Estimates for ideal, clean interfaces

P6/mmm YSi2(10-11)/P-62m NaO(0001) interface by ML-r²SCAN+rVV10 (remark: this method failed a lab check: work of separation) => interface separation energy 1.05 J m-2
Al3Sc(111) on KCl(001) (rock salt structure) by ML-r²SCAN+rVV10 (remark: this method failed a lab check: a work of adhesion's change between two substrates) => work of interfacial separation per unit area 0.31 J m-2
P6222 NbSi2(0001)/P-3m1 HfS2(0001) interface by ML-r²SCAN+rVV10 (remark: this method failed a lab check: work of separation) => interface separation energy 0.78 J m-2
P6/mmm TaB2(0001) on R-3m SrCeN2(10-14) by ML-r²SCAN+rVV10 (remark: this method failed a lab check: work of separation) => interface separation energy 2.12 J m-2
P4/mmm Ca3BN3(110)/R-3m Ba3P2O8(0001) interface by ML-r²SCAN+rVV10 => interface separation energy 0.63 J m-2
Fm-3m CoSi2(111) on P6/mmm NdGa2(0001) by ML-r²SCAN+rVV10 => interface separation energy 2.84 J m-2
P63/mmc Ti(0001)/I4/mcm Mo2B(101) interface by ML-r²SCAN+rVV10 => interface separation energy 5.23 J m-2
I4/m Ti5Se4(110) on Fm-3m Pt(100) by ML-r²SCAN+rVV10 => interface separation energy 2.78 J m-2
Pmc21 AlGaN2(100) [wurtzite (11-20)]/I41/amd HfSiO4(110) interface by ML-r²SCAN+rVV10 => interface separation energy 1.39 J m-2
R3m NiS(02-21)/R-3m KLuS2(10-14) interface by ML-r²SCAN+rVV10 (remark: this method failed a lab check: work of separation) => interface separation energy 0.66 J m-2
Cmcm Pd3Te2(010)/Pnma ZrPtGe(100) interface by ML-r²SCAN+rVV10 => interface separation energy 3.45 J m-2
Pnma NiGe(001)/Fm-3m NiO(100) interface by ML-r²SCAN+rVV10 (remark: this method failed a lab check: work of separation) => interface separation energy 1.07 J m-2
Cmce Ga(100)/P6/mmm SrAg5(10-10) interface by ML-r²SCAN+rVV10 => interface separation energy 1.66 J m-2
Pnma Ni2Si(100)/Pm-3m Ca3BiN(110) interface by ML-r²SCAN+rVV10 (remark: this method failed a lab check: work of separation) => interface separation energy 2.08 J m-2
P42/mnm SnO2(110) on F-43m CdSe(110) by ML-r²SCAN+rVV10 => interface separation energy 0.52 J m-2
Fm-3m PaAs(100) on P4/mbm V3B2(201) by ML-r²SCAN+rVV10 => interface separation energy 2.92 J m-2